Output of a DFT surrogate:

Crystal & Symmetry & Method & B0 [GPa] \\
\hline
AgLa3N & #62 & ML-DFT (r2SCAN) & 63 \\
AlMo3O6 & #1 & ML-DFT (r2SCAN) & 192 \\
Al6C5Sc6Ti2V2 & #70 & ML-DFT (r2SCAN) & 121 \\
Ba6C7Co2P & #166 & ML-DFT (PBEsol) & 57 \\
WSi15C16 & Cm & ML-DFT (r2SCAN) & 225 \\
magnesium carbodiimide & #166 & ML-r²SCAN+rVV10 & 105 \\
BaSr3Cu4Sn16 & Pmma & ML-DFT (r2SCAN) & 50 \\
CLa8Ti5 & #166 & ML-DFT (r2SCAN) & 39 \\